Estimates for ideal, clean interfaces

cubic CdS (110) covered by bcc Nb (100) by ML-r2SCAN+rVV10 (remark: this method failed a lab check: work of separation) -> work of separation 2.33 J/m²
TiAl (101) bonded to YPO4 (100) by ML-r2SCAN+rVV10 (remark: this method failed a lab check: a work of adhesion's change between two substrates) -> work of separation 0.98 J/m²
hexagonal CdS (10-10) covered by TiSi2 (001) (Cmcm) by ML-r2SCAN+rVV10 (remark: this method failed a lab check: work of separation) -> work of separation 0.98 J/m²
cubic Rb2O (110) covered by cubic Ta3Al2C (100) by ML-r2SCAN+rVV10 (remark: this method failed a lab check: work of separation) -> work of separation 1.85 J/m²
orthorhombic SrRuO3 (010) covered by cubic Ir (110) by ML-r2SCAN+rVV10 -> work of separation 3.7 J/m²
α-NdB3O6 (10-1) covered by CsCl-type HoHg (100) by ML-r2SCAN+rVV10 (remark: this method failed a lab check: work of separation) -> work of separation 1.79 J/m²
orthorhombic ZrPtGe (001) covered by cubic PtAl (111) by ML-r2SCAN+rVV10 -> work of separation 3.76 J/m²
Fm-3m RbCl(100) on C2/m In2Ge2O7(010) by ML-r2SCAN+rVV10 -> work of separation 0.73 J/m²
fcc Pb (100) covered by monoclinic TaS3 (10-1) by ML-r2SCAN+rVV10 -> work of separation 0.42 J/m²
1:2 ordered perovskite Ba3MgNb2O9 (10-12) covered by cubic CuI (110) by ML-r2SCAN+rVV10 -> work of separation 0.55 J/m²
rocksaline MgMoN2 (0001) covered by orthorhombic Ru2Si (010) by ML-r2SCAN+rVV10 (remark: this method failed a lab check: work of separation) -> work of separation 2.24 J/m²
Cmc21 Si2N2O(110) on Pnma Ca2Sn(001) by ML-r2SCAN+rVV10 -> work of separation 1.62 J/m²
Re (0001) bonded to LaAlO3 (10−14) by ML-r2SCAN+rVV10 (remark: this method failed a lab check: a work of adhesion's change between two substrates) -> work of separation 1.5 J/m²
tetragonal Sr4As2O (001) covered by hexagonal VB2 (10-12) by ML-r2SCAN+rVV10 (remark: this method failed a lab check: work of separation) -> work of separation 1.55 J/m²
Fm-3m Pd(100) on Pm-3m ZrRu(100) by ML-r2SCAN+rVV10 -> work of separation 5.29 J/m²
orthorhombic BaI2 (100) covered by cubic FeNi3 (100) by ML-r2SCAN+rVV10 (remark: this method failed a lab check: work of separation) -> work of separation 0.82 J/m²